Calculated results with some random noise added

approximate hybrid DFT (HSE06) run on monoclinic zirconium oxide, zirconium-site niobium neighboring zirconium-site hafnium (Nb_Zr–Hf_Zr) finished: (0/-) defect level above the top of the valence band = 4.67 eV